## Ta4GeAg2Pb (#187)
ML-DFT (r2SCAN) results
bulk modulus K: 148 GPa

## Sr-Ac-Mg-Au compound Sr3Ac3Mg2Au10 (#166)
ML-DFT (r2SCAN) results
bulk modulus K: 59 GPa

## nickel gallium germanide Ni5Ga2Ge (#139)
ML-DFT (r2SCAN) results
bulk modulus K: 191 GPa

## Ca6Al2NF (#12)
ML-DFT (r2SCAN) results
bulk modulus K: 41 GPa

## Ca-Ru-Rh-La compound Ca2RuRh3La4 (#115)
ML-DFT (r2SCAN) results
bulk modulus K: 57 GPa

## ordered Sr4.5Ca0.5Sn3 (#40)
ML-DFT (r2SCAN) results
bulk modulus K: 30 GPa

## Sc3HfS4 (P63/mmc)
ML-DFT (r2SCAN) results
bulk modulus K: 119 GPa

## HTa2O6 (#71)
ML-DFT (r2SCAN) results
bulk modulus K: 180 GPa

## YZr2Cu2Se4O20 (#14)
ML-DFT (r2SCAN) results
bulk modulus K: 54 GPa

## GeTm5SiTe8 (Immm)
ML-DFT (PBEsol) results
bulk modulus K: 50 GPa

## Na12Ag5Bi2Cl8F15 (#5)
ML-r2SCAN+rVV10 results
bulk modulus K: 46 GPa

## K3(TeO3)I (P3)
ML-DFT (r2SCAN) results
bulk modulus K: 16 GPa

## NaCa6Nb(BO3)6 (#148)
ML-DFT (r2SCAN) results
bulk modulus K: 86 GPa

## chromium nitride Cr3N4 (#194)
ML-DFT (r2SCAN) results
bulk modulus K: 322 GPa

## strontium palladium germanide Sr4Pd2Ge3 (#12)
ML-DFT (r2SCAN) results
bulk modulus K: 44 GPa

## In-Cu-Bi compound In4CuBi2 (#122)
ML-r2SCAN+rVV10 results
bulk modulus K: 48 GPa

## zinc nickel sulfide ZnNi3S4 (#31)
ML-r2SCAN+rVV10 results
bulk modulus K: 92 GPa

## lanthanum magnesium gallium telluride LaMgGaTe4 (#62)
ML-r2SCAN+rVV10 results
bulk modulus K: 38 GPa

## rubidium gold bismuth phosphide Rb4Au2BiP (#38)
ML-DFT (r2SCAN) results
bulk modulus K: 18 GPa

## La-Ni-Ga compound LaNiGa3 (#119)
ML-DFT (r2SCAN) results
bulk modulus K: 92 GPa

## La-Ru-Rh compound La6Ru2Rh (#12)
ML-DFT (r2SCAN) results
bulk modulus K: 33 GPa

## tungsten rhenium carbide WRe2C (#2)
ML-DFT (r2SCAN) results
bulk modulus K: 352 GPa

## indium gallium titanium oxide InGaTiO5 (#2)
ML-r2SCAN+rVV10 results
bulk modulus K: 163 GPa

## zinc gallium tin antimonide ZnGaSnSb3 (#122)
ML-r2SCAN+rVV10 results
bulk modulus K: 51 GPa